Neural-network predictions for materials that may not exist.

With ML-r²SCAN+rVV10, we obtain for C₁₀H₁₀F₆N₂Ti [Ibam] an electron effective mass of 8.8 electron masses.
Calculations on lead cadmium titanium oxide (PbCdTiO₄) [Imma] with ML-r²SCAN+U yield an electron effective mass of 1.27 electron masses.
With ML-r²SCAN+U+rVV10, we obtain for rubidium silver manganese bromide (Rb₃AgMn₂Br₈) [P-3m1] an electron effective mass of 0.43 electron masses.
Calculations on KGaV2O7 [P21/c] with ML-r2SCAN yield an electron effective mass of 7.2 electron masses.
Calculations on K3SbPt2O6 [Pc] with ML-r²SCAN+U yield an electron effective mass of 1.73 electron masses.
With ML-r²SCAN+rVV10, we obtain for Fr₂AsBr₅ [I4mm] an electron effective mass of 0.87 electron masses.
With ML-r²SCAN+U, we obtain for La₃Fe₁₆Ge₁₂BiO₄₈ [P4mm] an electron effective mass of 1.97 electron masses.
With ML-r²SCAN+rVV10, we obtain for ordered KI₀.₃₇₅Br₀.₅Cl₀.₁₂₅ [R-3m] an electron effective mass of 0.38 electron masses.
Calculations on ZrP₂O₇ [R3m] with ML-r2SCAN yield an electron effective mass of 2.23 electron masses.
With ML-r²SCAN+rVV10, we obtain for C₁₄H₇ClN₄O₅ [P-1] an electron effective mass of 7.6 electron masses.
Calculations on Mg₃Mn₂V₂Ga₂B₄O₁₆ [Pnn2] with ML-r2SCAN yield an electron effective mass of 0.55 electron masses.
Calculations on cesium thallium indium bromide (CsTl₂InBr₄) [P2/m] with ML-r²SCAN+rVV10 yield an electron effective mass of 0.38 electron masses.